Output of a DFT surrogate for known or invented materials (not simulated directly).

formula  functional  specific interfacial energy [J m-2]
VZn3/β-Ga2O3(100) contact  ML-r2SCAN meta-GGA  1.16
NiSi/CdS(10-10) contact  ML-r2SCAN meta-GGA  1.43